Machine-learning estimates, not calculations

According to ML-predicted r2SCAN+rVV10, La(111) on top of S-terminated Ti2SC(0001) (211 MAX structure) (remark: this method has passed no lab check, and failed one on pairs that react) has a work of separation of 2.85 J/m².

According to ML-predicted r2SCAN+rVV10, Ir(001) on top of SrMoO4(112) (scheelite structure) (remark: this method failed a lab check: a work of adhesion's change between two substrates) has a work of separation of 0.97 J/m².

According to ML-predicted r2SCAN+rVV10, a hexagonal Ta4AlC3(0001)/cubic GaSb(111)B stack (remark: this method failed a lab check: work of separation) has a work of separation of 3.1 J/m².

At the ML-predicted r2SCAN+rVV10 level, P4/mmm NbRu(101) on F-43m ScAuSn(100) (remark: this method failed a lab check: work of separation) shows a work of separation of 2.89 J/m².

At the ML-predicted r2SCAN+rVV10 level, a tetragonal CoPt(100)/cubic TiN(100) stack shows a work of separation of 2.86 J/m².

According to ML-predicted r2SCAN+rVV10, a cubic CoAl(110)/hcp Tl(10-10) stack has a work of separation of 1.63 J/m².

At the ML-predicted r2SCAN+rVV10 level, an orthorhombic Zr2Se(010)/trigonal SrMg2N2(0001) stack (remark: this method failed a lab check: work of separation) shows a work of separation of 1.78 J/m².

At the ML-predicted r2SCAN+rVV10 level, Cmc21 WP2(111) on P63/m Si3N4(10-10) (remark: this method failed a lab check: work of separation) shows a work of separation of 2.24 J/m².

At the ML-predicted r2SCAN+rVV10 level, a zinc-blende AlSb(110)/rhombohedral RbYS2(10-14) stack shows a work of separation of 0.49 J/m².

At the ML-predicted r2SCAN+rVV10 level, Cu(001) on GaN(11−20) (wurtzite structure) (remark: this method failed its lab check) shows a work of separation of 1.87 J/m².

According to ML-predicted r2SCAN+rVV10, a hexagonal Mg(0001)/hexagonal Pr(0001) stack has a work of separation of 1.55 J/m².

According to ML-predicted r2SCAN+rVV10, a cubic ZrMo2(111)/cubic HfO2(111) stack (remark: this method failed a lab check: work of separation) has a work of separation of 1.78 J/m².

At the ML-predicted r2SCAN+rVV10 level, a D03 Fe3Si(110)/orthorhombic CaH2(011) stack (remark: this method failed a lab check: work of separation) shows a work of separation of 1.89 J/m².

At the ML-predicted r2SCAN+rVV10 level, Fd-3m LaRu2(100) on P213 PdGa(100) shows a work of separation of 2.82 J/m².

According to ML-predicted r2SCAN+rVV10, a scheelite-type CaZnF4(001)/orthorhombic Ag2BaSnSe4(001) stack has a work of separation of 0.5 J/m².

According to ML-predicted r2SCAN+rVV10, a cubic LaS(100)/cubic ScAl3(111) stack has a work of separation of 1.34 J/m².

At the ML-predicted r2SCAN+rVV10 level, a hexagonal La(0001)/η′-Cu6Sn5(100) stack shows a work of separation of 2.33 J/m².

At the ML-predicted r2SCAN+rVV10 level, a cubic LaB6(111)/rhombohedral CrGeTe3(0001) stack (remark: this method failed a lab check: work of separation) shows a work of separation of 0.49 J/m².

At the ML-predicted r2SCAN+rVV10 level, Au(001) on top of V-terminated SrVO3(001) (cubic perovskite structure) (remark: this method has passed no lab check, and failed one on pairs that react) shows a work of separation of 1.03 J/m².

At the ML-predicted r2SCAN+rVV10 level, a trigonal Sc2C(0001)/cubic BP(111)A stack (remark: this method failed a lab check: work of separation) shows a work of separation of 4.48 J/m².

According to ML-predicted r2SCAN+rVV10, a hexagonal Sc5Si3(0001)/cubic YP(100) stack has a work of separation of 1.5 J/m².

According to ML-predicted r2SCAN+rVV10, P63/mmc Zr(10-10) on I4/mmm TiAl3(112) has a work of separation of 3.32 J/m².

At the ML-predicted r2SCAN+rVV10 level, an orthorhombic ScAlO3(100)/sillenite Bi12SiO20(110) stack shows a work of separation of 1.24 J/m².

According to ML-predicted r2SCAN+rVV10, a hexagonal Nb4AlC3(0001)/cubic CoSi(111) stack has a work of separation of 4.82 J/m².